# ML estimates for materials that may not exist (not simulated directly)

Task: estimate the ML-r²SCAN result for amorphous Al68Hf22Ti10 oxide (remark: a learned potential made the glass).
Answer: static dielectric constant ε0 12.4

Task: estimate the ML-HSE result for CaBiSc2O6 (R3).
Answer: predicted energy gap 1.18 eV

Task: estimate the ML-r²SCAN result for Be3H14Y4 (No. 12).
Answer: predicted energy gap 0.00 eV

Task: estimate the ML-r2SCAN+rVV10 result for glassy Hf5Te95 (remark: a learned potential made the glass).
Answer: formation energy per atom (E_form) 0.05 eV atom⁻¹

Q: What does ML-r2SCAN+rVV10 give for wurtzite-type BeO(11−20) with a Zn(0001) overlayer (remark: this method failed a lab check)?
A: The interfacial cleavage energy is 0.40 J/m².

Task: estimate the ML-r2SCAN+D3 result for glassy Ge37Si23Te19Zn21 (remark: a learned potential made the glass).
Answer: formation energy per atom (ΔEf) -0.17 eV atom⁻¹

Q: What does ML-r²SCAN give for a HfZr gate on a-Al2O3 (remark: a learned potential made the glass; this method failed a lab check)?
A: The effective gate work function φm,eff is 3.69 eV.

Task: estimate the ML-r2SCAN and r2SCAN+rVV10 result for Ga2STe3Zn (No. 1).
Answer: low-frequency dielectric constant 11.1

Task: estimate the ML-r²SCAN result for the (0001) surface of Pr7Y5Mg7AlBi9 (R-3m).
Answer: adsorption energy of HCOO calculated with the r²SCAN functional -3.60 eV

Task: estimate the ML-r2SCAN+rVV10 result for the Ti(0001)–1L SnO interface.
Answer: rigid work of separation 1.74 J/m²

Task: estimate the ML model of the study of a defect (r2SCAN+rVV10, against HSE06's band edges) result for F on Te's site in Ge4TeSe3 (Pmn21) (remark: further charges may be stable).
Answer: defect formation energy E_f (EF at midgap, most favorable chemical potentials) 1.21 eV

Q: What does ML-HSE give for In on Sc's site in AgSc2InS5 (Cmc21) (remark: further charges may be stable)?
A: The charge-state transition level (0/1-) referenced to the VBM is 1.71 eV.

Q: What does ML-r²SCAN give for glassy ZrO2-GeO2-Ta2O5 (38.9 mol% GeO2 and 8.1 mol% Ta2O5, balance ZrO2) (remark: a learned potential made the glass)?
A: The static dielectric constant ε0 is 15.4.

Task: estimate the ML-r2SCAN+rVV10 result for P63/mmc Tl(10-10) on F-43m CdTe(100) (remark: this method failed a lab check).
Answer: work of separation (WoS) 0.57 J/m²

Task: estimate the ML-r²SCAN result for a dilute Ge solute in palladium (Pd) (No. 223).
Answer: heat of solution ΔH_sol from the pure element -1.46 eV

Q: What does ML-r2SCAN+rVV10 give for glassy Zr0.2Te0.4Se0.4 (remark: a learned potential made the glass)?
A: The formation energy per atom (E_form) is -0.50 eV atom⁻¹.